Within ML-r2SCAN, amorphous Si$_{0.54}$La$_{0.33}$Ta$_{0.13}$O$_{1.502}$N$_{0.265}$ (remark: a learned potential made the glass) is found to have an E$_{form}$ of -2.91 eV atom⁻¹.
Within ML-r2SCAN, amorphous Si58Mg32Y10 oxide (remark: a learned potential made the glass) is found to have an E$_{form}$ of -3.02 eV atom⁻¹.